Machine-learning estimates, not calculations

Zn migration by the interstitial mechanism in Al2O3 (R-3c) (corundum, charge 0) was studied in ML-estimated r2SCAN meta-GGA, where its migration barrier equals 1.46 eV.
Within ML-predicted HSE06 hybrid DFT, a pair made of a C substitutional on O and a Cu substitutional on Hf in monoclinic hafnium oxide (remark: shallow levels aren't counted) is found to have an ε(+2/+3) − Ev of 2.23 eV.